Surrogate-model predictions

alpha-quartz germanium(IV) oxide in No. 152, Ge-site Ag adjacent to O-site C by surrogate HSE06 (remark: shallow levels aren't counted) => (+3/+2) charge transition level above the VBM 1.58 eV
wurtzite aluminium nitride, Al-site Re adjacent to N-site S by surrogate HSE06 => binding energy (energy released on pairing) for Re_Al^× + S_N^• → (Re_Al–S_N)^• 0.54 eV
cubic yttrium sesquioxide in No. 206, O-site Te adjacent to the K interstitial by ML-predicted HSE06 => binding energy (energy released on pairing) for neutral defects 0.59 eV
beta-gallium sesquioxide, Ga-site Mg adjacent to the F interstitial by estimated HSE06 (remark: shallow levels aren't counted) => (+1/0) charge transition level above the VBM 0.49 eV
α-aluminum(III) oxide, Al-site Na adjacent to Al-site Zn by estimated HSE06 => binding energy (energy released on pairing) for Na_Al^• + Zn_Al^× → (Na_Al–Zn_Al)^• 0.62 eV
ZnTe in F-43m, C migration by the vacancy mechanism, zinc-blende, on Te's site, paired with a vacancy of Te, charge 0 by ML-r²SCAN => migration barrier 1.92 eV
CuAu-I ordered InGaAs2 in P-4m2, Zn on Ga's site next to Zr on Ga's site, an ordered alloy by ML-estimated HSE06 => binding energy (energy released on pairing) for neutral defects 0.91 eV
BN (boron nitride) in No. 216, B-site Mg adjacent to a N-site vacancy by surrogate HSE06 => binding energy (energy released on pairing) for neutral defects 7.07 eV
3C-SiC in F-43m, Be on C's site next to S on Si's site by estimated HSE06 => binding energy (energy released on pairing) for Be_C^× + S_Si^•• → (Be_C–S_Si)^•• 1.97 eV
orthorhombic nickel monosilicide, Si-vacancy-assisted migration of Si-site Ag by ML-r²SCAN => migration barrier 1.79 eV
α-quartz SiO2 in P3221, vacancy of Si next to interstitial K by surrogate HSE06 => binding energy (energy released on pairing) for V_Si^× + K_i^• → (V_Si–K_i)^• 1.13 eV
wurtzite beryllium monoxide, migration of the Br interstitial, q=-1 by ML-predicted r²SCAN => migration barrier 1.89 eV
ferroelectric orthorhombic hafnium(IV) oxide, Hf-site W adjacent to the H interstitial by ML-estimated HSE06 => binding energy (energy released on pairing) for W_Hf^× + H_i′ → (W_Hf–H_i)′ 0.29 eV
diamond-cubic germanium, substitutional Bi adjacent to substitutional Zn by ML-HSE06 => binding energy (energy released on pairing) for Fermi level at the conduction band minimum 0.8 eV
monoclinic zirconium(IV) oxide, Zr-site Cd adjacent to the F interstitial by ML-estimated HSE06 => binding energy (energy released on pairing) for Cd_Zr^× + F_i^× → (Cd_Zr–F_i)^× 1.16 eV
hexagonal lanthanum sesquioxide, La-vacancy-assisted migration of La-site Ag, q=-4 by ML-predicted r²SCAN => migration barrier 1.5 eV